Estimated by a model fitted to DFT

Within estimated HSE06, a complex of a chlorine atom occupying a selenium site and substitutional titanium on the tungsten sublattice in 2H-WSe2 is found to have an energy released by the reaction Cl_Se(+1) + Ti_W(-2) → Cl_Se–Ti_W(-1) of 1.4 eV.
The Mg_In-Li_i complex in InGaZnO4 (P2/m) (an ordered alloy) was studied in surrogate HSE06, where its energy lowering upon pairing, Mg_In(0) + Li_i(+1) → Mg_In–Li_i(+1) equals 0.16 eV.